Estimates, from a fitted model

Columns: ML-estimated a lattice parameter [Å]; ML-estimated atomic volume [Å³]; ML-estimated melting point T_m [K]; ML-estimated thermal conductivity [W m⁻¹ K⁻¹]; ML-estimated highest phonon frequency [cm-1]
P63/mmc NdZrGe3 | 5.891, 20.5, 1776, 13.6, 280
R-3 Pr2CuSiO6 | 6.170, 11.72, 1895, 2.87, 800
R-3 MnSiS3 | 6.038, 20.1, 1196, 3.25, 590
I4/mmm Rb3Mg2I7 | 6.149, 40.2, 728, 0.54, 240
Pm-3m OsV | 2.991, 13.71, 2446, 29.5, 170
R-3m Cs4BeAs2 | 6.309, 42.0, 860, 0.69, 620
P63cm Dy0.21Y0.79MnO3 | 6.97, 12.39, 2082, 3.32, 700
Pm-3m EuZn3 | 5.266, 20.5, 1016, 16.8, 190
Fd-3m La1.29Nd0.71Hf2O7 | 10.97, 14.05, 2546, 1.69, 760
R-3c Al0.9Sc0.1F2.62O0.49H0.49 | 7.05, 10.35, 965, 4.66, 1600
P-3m1 BaBe2P2 | 3.913, 18.50, 1895, 4.53, 560
P-3m1 TaTeSe | 3.519, 24.0, 1526, 6.8, 260
I-43d BaCe2S4 | 9.14, 25.5, 2070, 1.07, 300
Fd-3 Cs8Al5H15 | 10.62, 24.0, 650, 1.38, 1300
Fm-3m Ba23Gd6C | 10.69, 53.5, 950, 0.82, 140
P4/mbm Eu3Hg1.8F0.2 | 8.11, 32.9, 1025, 1.57, 120
F-43m Cu0.16Ag0.84I | 7.16, 32.9, 726, 0.250, 140
Pm-3m Ba0.4Na0.528Li0.072Ti0.76Nb0.24O3 | 3.983, 12.39, 1676, 1.68, 850
P6/mmm LaPd3V2 | 5.788, 17.42, 1558, 9.2, 250
I-42m BaMo4As2O16 | 7.98, 14.57, 947, 1.86, 980
P-3m1 Sc2SeO2 | 3.623, 14.37, 2150, 7.2, 510
P-62m SmPPt | 4.794, 19.22, 1986, 8.8, 280
Fd-3m Sr(YS2)2 | 10.02, 24.6, 1953, 2.41, 320
P63cm Al3P0.06B0.94C3 | 3.404, 11.09, 1997, 14.1, 1200
P-3m1 Ir0.3Pt0.7Te2 | 4.060, 24.2, 1430, 14.9, 180
I4/mcm Ca3AuSe4I | 9.11, 27.1, 1284, 0.65, 260
Fm-3m Ti0.26Nb0.74N | 4.595, 10.25, 2892, 48.8, 570
Fm-3m RbYSe2 | 4.268, 30.2, 1717, 2.50, 190
R-3 NaVCl6 | 6.95, 24.4, 474, 1.07, 390
Fd-3m ZrSbMo | 7.35, 19.46, 2148, 9.5, 270
P4/mmm EuMnAl4In2 | 5.660, 20.0, 1199, 11.9, 350
P6/mmm NdNi3Ga2 | 5.443, 15.53, 1517, 24.8, 280